β-Al1.5In0.5O3/β-Al1.25In0.25Ga0.5O3 on β-Al1.25In0.5Ga0.25O3(010); an ML model of a dielectric-dependent hybrid + SOC (remark: this method failed a lab check); conduction band offset E$_{c}$(second layer) − E$_{c}$(first layer): -0.07 eV
CdS/In0.3125Ga0.6875As0.8125P0.1875 on InP(001); ML-HSE06 + SOC (remark: this method failed a lab check); conduction band offset E$_{c}$(second layer) − E$_{c}$(first layer): 0.06 eV
a-Si$_{0.8}$In$_{0.2}$O$_{1.38}$N$_{0.35}$/GaN; ML-r2SCAN with hybrid band edges (remark: a learned potential made the glass; this method failed a lab check); conduction band offset E$_{c}$(insulator) − E$_{c}$(semiconductor): 1.59 eV
Na2Hf3O7 (space group P3), (10-12) surface; ML-r2SCAN; E$_{vac}$ − E$_{VBM}$: 5.66 eV
NiWO$_{5}$ (space group Cm); ML-r2SCAN+U and HSE06; ε(0): 13.8
AgVZn$_{6}$ (space group P-1), paired Ag-on-V and V-on-Ag antisites, charge: 0; ML-r2SCAN; site-exchange energy for two neighboring atoms: 0.21 eV
Ca$_{2}$MnI$_{6}$ (space group P-31m); ML-r2SCAN+U+rVV10; estimated E$_{gap}$: 3.54 eV
O solute in Ni at 550 K; ML-r2SCAN; GB segregation free energy: -1.32 eV
amorphous As34Si20Ge5S41; ML-r2SCAN+D3 (remark: a learned potential made the glass); estimated bandgap without tail states: 1.97 eV
crystalline RuScN$_{2}$ on an a-Al$_{2}$O$_{3}$ substrate; ML-r2SCAN (remark: a learned potential made the glass); work of adhesion W$_{ad}$ for rigid separation: 1.75 J/m2
NbIr$_{3}$(100) [Pm-3m] on La$_{2}$GeI$_{2}$(0001) [R-3m]; ML-r2SCAN+rVV10 (remark: this method failed a lab check); interfacial work of separation: 1.05 J/m2
AgTaO$_{3}$/AgNb$_{0.75}$Ta$_{0.25}$O$_{3}$ heterojunction, strained to SrTiO$_{3}$ (001); an ML model of a dielectric-dependent hybrid + SOC (remark: this method failed a lab check); valence band offset E$_{v}$(first layer) − E$_{v}$(second layer): -0.19 eV
GaN(111)A [F-43m] on Cu$_{2}$WS$_{4}$(001) [I-42m]; ML-r2SCAN+rVV10 (remark: this method failed a lab check); interfacial work of separation: 1.10 J/m2
FeGaO$_{3}$(0 0 1) slab (space group P2$_{1}$/m), from the bulk band edges; ML-HSE06; E$_{vac}$ − E$_{VBM}$: 8.40 eV
Cr$_{6}$Se(0 0 1) slab (space group C2/c); ML-r2SCAN; ΔE_H* (r2SCAN): -0.66 eV
Tc$_{3}$Co on an a-HfO$_{2}$ substrate; ML-r2SCAN (remark: a learned potential made the glass); work of adhesion W$_{ad}$ for rigid separation: 2.53 J/m2
Hf$_{5}$Ga$_{15}$Ni$_{2}$Au$_{2}$(1 3 1) slab (space group Cmmm); ML-PBEsol; work function Φ: 4.43 eV
Al$_{0.875}$In$_{0.125}$N/Ga$_{0.6875}$Al$_{0.3125}$N heterojunction, strained to Al$_{0.0625}$Ga$_{0.9375}$N (0001); ML-HSE06 + SOC (remark: this method failed a lab check); valence band offset E$_{v}$(first layer) − E$_{v}$(second layer): -0.24 eV
La3Mg3In8 (space group Immm); ML-r2SCAN; bulk modulus B$_{0}$: 54 GPa
TiFe2Be4 (space group I4/mmm); ML-r2SCAN; E$_{form}$: -0.17 eV atom⁻¹
ScRu$_{4}$C$_{3}$ (space group I4/mmm); ML-r2SCAN; bulk resistivity at room temperature: 35.6 μΩ cm
LaBiSnO6 (space group P-31c), neutral O vacancy, O-rich; ML-r2SCAN; energy of formation: 2.10 eV
ordered Cs$_{0.5}$Rb$_{0.5}$BrF$_{6}$ (space group R-3c); ML-GW (G₀W₀@r2SCAN); estimated E$_{gap}$: 7.85 eV
NaGaGe$_{2}$S$_{6}$ (space group Cm); ML-r2SCAN; optical dielectric constant: 4.55
Cd(0001) on top of Sr-terminated orthorhombic perovskite-structured SrZrO$_{3}$(010); ML-r2SCAN+rVV10 with HSE06 band edges; electron injection barrier: 2.11 eV
amorphous SiO2/HfO2 with an oxide layer of 75% Ag and 25% Al; ML-r2SCAN (remark: a learned potential made the glass; this method failed a lab check; the HfO2 is largely crystalline); ΔV$_{th}$: -0.799 V
Sn(101) [I4$_{1}$/amd] on CaCl$_{2}$(010) [Pnnm]; ML-r2SCAN+rVV10 (remark: this method failed a lab check); interfacial work of separation: 0.27 J/m2
1L SnS$_{2}$ supported on Cu(111); ML-r2SCAN+rVV10 with HSE06 band edges (remark: this method failed a lab check); electron injection barrier: 0.25 eV
ScSiSe$_{3}$ (space group P-31m); ML-r2SCAN; bulk modulus B$_{0}$: 22.3 GPa
HPTeO$_{5}$ (space group C2/m); ML-r2SCAN+rVV10; electron effective mass m*: 1.37 m₀
SnWO4 (space group Cmmm), (241) surface; ML-RPBE; RPBE adsorption energy of H: -0.30 eV
BaV$_{3}$O$_{8}$ (space group C2/m); ML-r2SCAN+U; electron effective mass m*: 2.8 m₀